The (101) facet of Ca3Y4S8 (space group C2/m) was studied in an ML model of the study of adsorption in HSE06 (starting from r²SCAN's structures), where its HSE06-calculated hydrogen adsorption energy ΔE_H equals 0.3 eV. The (11-20) facet of LiZr2S3 (space group P6_3/mmc) was studied in ML-r²SCAN, where its WF equals 3.8 eV. Within ML-HSE06+D3, AgIn3As2Te2 (space group P-4m2) is found to have a formation enthalpy of -0.3 eV/atom. Within ML-r²SCAN, amorphous FeYB (atomic ratio Fe:Y:B = 68:7:25) (remark: a learned potential made the glass; the modulus is about 15% above a fully relaxed glass's) is found to have a Young's modulus of elasticity of 155 GPa. Within ML-r²SCAN, Cr5C2 (space group I4/mmm) is found to have an estimated energy gap of 0.0 eV. Ta6CdAg2GeTe13 (space group Cc) was studied in ML-r²SCANh, where its ε_inf equals 13. Within ML-r²SCAN+rVV10 with HSE06 band edges, niobium on the tellurium site in Ag2HgSnTe3S (space group Cm) (remark: further charges may be stable) is found to have a charge-state transition level (0/-1) referenced to the VBM of 0.4 eV. Within ML-r²SCAN with HSE06's shift, amorphous Ba–Y–Hf–O–N (21.3 at.% Ba, 11.3 at.% Y, 10.9 at.% Hf, 49.8 at.% O and 6.8 at.% N) (remark: a learned potential made the glass; this method failed a lab check) is found to have an estimated E_Tauc of 3.6 eV. Antimony on the selenium site in BaB2Se6 (space group Cmce) was studied in ML-r²SCAN with HSE06 band edges (remark: further charges may be stable), where its charge-state transition level (0/-1) referenced to the VBM equals 1.3 eV. Within an ML model of a dielectric-dependent hybrid + SOC, the AgSbO3/BaSnO3 heterojunction on CaSnO3(001) (remark: this method failed a lab check) is found to have a barrier height for electrons going from the first layer to the second layer of 1.5 eV. amorphous Si22.7Zr10.7O66.7 was studied in ML-r²SCAN+rVV10 (remark: a learned potential made the glass), where its density equals 3.1 g/cm3. Within ML-r²SCAN, CrHf deposited on a-ZrO2 (remark: a learned potential made the glass; this method failed a lab check) is found to have an effective work function of 3.7 eV. Within ML-r²SCAN, the (20-21) surface of LiYMo3O8 (space group P3m1) is found to have a specific surface energy of 1.4 J/m². Within ML-r²SCAN, the (001) facet of KFrZrTe3 (space group Pbcm) is found to have a specific surface energy of 0.2 J/m². The (311) facet of MgSb2Se2S2 (space group C2/m) was studied in ML-r²SCAN, where its specific surface energy equals 0.2 J/m². Strontium on the rubidium site in Rb3PdH5 (space group P4/mbm) was studied in ML-DD-RSH-CAM (remark: further charges may be stable), where its charge-state transition level (0/-1) referenced to the VBM equals 5.0 eV.